{"formula": "Hf3Si2 (100) on hexagonal CdS (10-10)", "xc": "ML-r²SCAN+rVV10 with HSE06 band edges", "remark": "this method failed a lab check", "Schottky barrier Φp [eV]": 2.1}
{"formula": "Fm-3m LaS(100) on Fm-3m PoO2(110)", "xc": "ML-r²SCAN+rVV10 with HSE06 band edges", "remark": "this method failed a lab check", "Schottky barrier Φp [eV]": 2.5}
{"formula": "Ca (100) on SnO2 (101)", "xc": "ML-r²SCAN+rVV10 with HSE06 band edges", "remark": "this method failed a lab check", "Schottky barrier Φp [eV]": 3.4}
{"formula": "TaB2 (10-11) on As2Te3 (001)", "xc": "ML-r²SCAN+rVV10 with HSE06 band edges", "remark": "this method failed a lab check", "Schottky barrier Φp [eV]": 0.4}
{"formula": "TiSi (001) on GeS (100)", "xc": "ML-r²SCAN+rVV10 with HSE06 band edges", "remark": "this method failed a lab check", "Schottky barrier Φp [eV]": 0.9}
{"formula": "Pm-3m CoAl(110) on I4/mmm Ba2ZrS4(001)", "xc": "ML-r²SCAN+rVV10 with HSE06 band edges", "remark": "this method failed a lab check", "Schottky barrier Φp [eV]": 2.2}
{"formula": "Ta2N (10-10) on RuAs2 (010)", "xc": "ML-r²SCAN+rVV10 with HSE06 band edges", "remark": "this method failed a lab check", "Schottky barrier Φp [eV]": 1.0}
{"formula": "Ti2AlC (0001) on Tb2O2Te (101)", "xc": "ML-r²SCAN+rVV10 with HSE06 band edges", "remark": "this method failed a lab check; 4f levels left out", "Schottky barrier Φp [eV]": 1.8}
{"formula": "Hf2Ge (112) on CdF2 (110), coincidence cell 2", "xc": "ML-r²SCAN+rVV10 with HSE06 band edges", "remark": "this method failed a lab check", "Schottky barrier Φp [eV]": 5.2}
{"formula": "LaBi (100) on KPrO2 (10-14)", "xc": "ML-r²SCAN+rVV10 with HSE06 band edges", "remark": "this method failed a lab check; 4f levels left out", "Schottky barrier Φp [eV]": 3.3}
{"formula": "LuPd (100) on trigonal SiO2 (10-10)", "xc": "ML-r²SCAN+rVV10 with HSE06 band edges", "remark": "this method failed a lab check", "Schottky barrier Φp [eV]": 5.3}
{"formula": "SrMg (111) on Ge (100)", "xc": "ML-r²SCAN+rVV10 with HSE06 band edges", "remark": "this method failed a lab check", "Schottky barrier Φp [eV]": 0.2}
{"formula": "TaNi3 (010) on RuAs2 (010)", "xc": "ML-r²SCAN+rVV10 with HSE06 band edges", "remark": "this method failed a lab check", "Schottky barrier Φp [eV]": 1.0}
{"formula": "Nb3Si2 (111) on Li2S (111)", "xc": "ML-r²SCAN+rVV10 with HSE06 band edges", "remark": "this method failed a lab check", "Schottky barrier Φp [eV]": 3.2}
{"formula": "YPt3 (111) on Li2Se (111)", "xc": "ML-r²SCAN+rVV10 with HSE06 band edges", "remark": "this method failed a lab check", "Schottky barrier Φp [eV]": 2.2}
{"formula": "IrO2 (100) on trigonal La2O3 (0001)", "xc": "ML-r²SCAN+rVV10 with HSE06 band edges", "remark": "this method failed a lab check", "Schottky barrier Φp [eV]": 2.0}